- ML PdSe2 contacted by Cu3Au(111): ML-r2SCAN+rVV10 unrelaxed work of separation 1.46 J/m²
- junction between InP1−xSbx (x = 0.3125) and AlAs1−xSbx (x = 0.4375), pseudomorphic on Ge(110): ML-HSE06+SOC (remark: this method failed a lab check) hole barrier from the first layer into the second 0.44 eV
- RbZnAuS2 [Cmme]: ML-r2SCAN and r2SCAN+rVV10 electronic permittivity 5.00
- SnGe3Si [Cm], (010) surface: ML-DFT-r2SCAN surface energy 1.10 J/m2
- monolayer HfS2 on Ir(110): ML-r2SCAN+rVV10 unrelaxed work of separation 2.07 J/m²
- Mn2Ti3Sb(PGe4)6 [R3]: ML-DFT-HSE06 estimated band gap 0.00 eV
- Cu2ZnGe2 [I212121]: ML-DFT-r2SCAN formation energy 0.09 eV/atom
- film of BePt on a-ZrO2: ML-DFT-r2SCAN (remark: a learned potential made the glass) unrelaxed work of separation 2.66 J/m²
- GaAs0.0625Sb0.9375/In0.875Ga0.125P0.4375Sb0.5625 on InP(001): ML-HSE06+SOC (remark: this method failed a lab check) electron barrier from the first layer into the second -0.45 eV
- CaRu2AgAl2 [No. 65]: ML-DFT-r2SCAN estimated band gap 0.00 eV
- Ba2RhNbO6 [No. 194]: ML-DFT-r2SCAN hole mass 3.7 m_e
- monolayer ZrS3 on Mo(111): ML-r2SCAN+rVV10 with HSE06 band edges (remark: this method failed a lab check) electron barrier 0.03 eV
- RbBeAsO4 [No. 33], (210) surface plane: ML-DFT-r2SCAN surface energy 0.61 J/m2
- a-La0.61Zr0.39O1.571N0.083: ML-r2SCAN+rVV10 (remark: a learned potential made the glass) formation energy -3.61 eV/atom
- Pb3Zn3V2SeO14 [P321]: ML-DFT-r2SCAN formation energy -1.74 eV/atom
- La3MoAs5 [No. 100], (100) surface plane: ML-r2SCAN+rVV10 work function 3.49 eV
- junction between PbSnO3 and PbTiO3, pseudomorphic on AgNbO3(001): an ML model of a dielectric-dependent hybrid+SOC (remark: this method failed a lab check) hole barrier from the first layer into the second -0.56 eV
- Sc2PdGe [P21/m]: ML-DFT-r2SCAN estimated band gap 0.00 eV
- K2CdAu4S4 [No. 72], temperature: 300: ML-DFT-r2SCAN mean lattice thermal conductivity with one isotope of each element at 300 K by the Boltzmann equation in r2SCAN 0.55 W/(m K)
- ordered In0.25Al0.75P [No. 215], neutral V_In center, In-rich limit: ML-DFT-r2SCAN formation energy 4.85 eV
- junction between Si1−xSnx (x = 0.03125) and Si1−xGex (x = 0.40625), pseudomorphic on Si0.5Ge0.5(001): ML-HSE06+SOC (remark: this method failed a lab check) electron barrier from the first layer into the second 0.30 eV
- Be2GaTaN4 [Pmn21]: ML-DFT-r2SCAN bulk modulus 185 GPa
- Ca8SrCu7F32 [No. 65]: ML-DFT-PBEsol bulk modulus 76 GPa
- Sr4CdSe5 [No. 156]: ML-r2SCAN+rVV10 mean electron effective mass 0.30 m_e
- Sr3Au4Sn7 [No. 12]: ML-DFT-HSE06 estimated band gap 0.00 eV
- CaLaCo13Hg2 [No. 163], (0001) surface plane: ML-DFT-r2SCAN work function 3.38 eV
- a-Si57C32O11 (density 2.447 g/cm³): ML-r2SCAN+rVV10 (remark: a learned potential made the glass) formation energy -0.18 eV/atom
- a-Ge10Si10Te80 (at.%): ML-r2SCAN+D3 (remark: a learned potential made the glass) formation energy 0.07 eV/atom
- NaRa2IO6 [R-3]: ML-DFT-r2SCAN estimated band gap 3.23 eV
- RbAg2SbS4 [No. 154]: ML-DFT-r2SCAN hole mass 0.95 m_e
- Co (cobalt) [No. 194], (0001) surface plane: ML-r2SCAN+rVV10 work function 5.08 eV
- C2H12YN8O8 [No. 15]: ML-DFT-HSE06 estimated band gap 3.38 eV